Neural-network predictions for real and hypothetical materials:

| compound | symmetry | case | method | remark | result |
|---|---|---|---|---|---|
| Ba5Sr2Ca6Mg2Ni6 | Pmmm | - | ML-r2SCAN+rVV10 | - | solar absorptance of an opaque sample 42 % |
| Cu3Hf2Nb2O12 | Pn-3, No. 201 | - | ML-r2SCAN+U | - | Js 0.01 T |
| Cs2BiMnCl4 | Fddd, No. 70 | - | ML-r2SCAN+rVV10 | - | energy separation to the next conduction band 0.1 eV |
| V2MnNi3 | Cmmm, No. 65 | - | ML-r²SCAN | - | reflectivity at 450 nm 60 % |
| ordered CdTe0.5Se0.5 | P-4m2, No. 115 | I incorporated on the Te sublattice (I_Te) | ML-HSE06 | further charges may be stable | E_CBM - E(1+/0) 0.0 eV |
| copper zirconate | P-1, No. 2 | temperature: 300 K | ML-r²SCAN | - | median group speed of heat-conducting phonon modes 3.3 km s⁻¹ |
| W2AuBa3 | Pmm2, No. 25 | - | ML-r²SCAN | - | elastic stiffness C12 21 GPa |
| Pd2AgGa2 | P4/mbm | - | ML-r²SCAN | - | imaginary dielectric function ε2 (interband only) at 0.75 eV 23 |
| SrCa6Sb2P4 | Pa-3, No. 205 | - | ML-r²SCAN | - | highest LO frequency of the IR-active modes 316 cm⁻¹ |
| MgMoRu2 | P4/mmm, No. 123 | - | ML-r²SCAN | - | figure of merit ρλ along the optimal transport axis 10 ×10⁻¹⁶ Ω m² |
| Fm-3m Rh (111) deposited on Pnma Cd2GeAs4 (100) | - | - | ML-r2SCAN+rVV10 | - | smallest cross-interface atomic separation 2.4 angstrom |
| CaYAu2In4 | Amm2, No. 38 | - | ML-r²SCAN | - | solar absorptance of an opaque sample 40 % |
| Cs3VNO6 | Pnma, No. 62 | - | ML-r²SCAN | - | average speed of sound 1.9 km s⁻¹ |
| MnAu6Ga | I4/mmm, No. 139 | - | ML-r²SCAN | - | imaginary dielectric function ε2 (interband only) at 1 eV 29 |
| sperrylite (platinum diarsenide) | - | N incorporated on the As sublattice (N_As) | ML-DD-RSH-CAM | further charges may be stable | E_CBM - E(0/1-) 0.0 eV |
| Cu8GeIrPt22Au4 | P4/mmm | - | ML-r²SCAN | - | imaginary part of the dielectric constant at a wavelength of 633 nm 21 |
| V3TcIr4 | Cmmm, No. 65 | - | ML-r²SCAN | - | Fermi-surface rms average of vF 4.2 ×10⁵ m/s |
| Ta7C | P-1 | - | ML-r²SCAN | - | density of states at the Fermi level 0.8 per eV per atom |
| Pb(111) on PdSi(111) (MnP structure) | - | - | ML-r2SCAN+rVV10 | this method failed a lab check | equilibrium contact angle 0 degrees |
| Rh7Ag2 | I4/mmm, No. 139 | - | ML-LDA | - | theoretical density 12 g/cm^3 |
| K2ZnF4 | Pbam | - | ML-r2SCAN shifted to the HSE06 gap | - | energy at which direct absorption first reaches 10 per micrometre 8.7 eV |
| Ba2Zn2F9 | Pnma, No. 62 | neutral Zn vacancy (V_Zn), under zinc-rich conditions | ML-r²SCAN | - | Δμ_tot -0.1 Bohr magnetons |
| Ca3ZnO4 | P1, No. 1 | - | ML-r²SCAN | - | average speed of sound 4.0 km s⁻¹ |
| AgMoO3 | F-43m, No. 216 | - | ML-r²SCAN | - | maximum atomic magnetic moment μ_max 0.34 Bohr magnetons |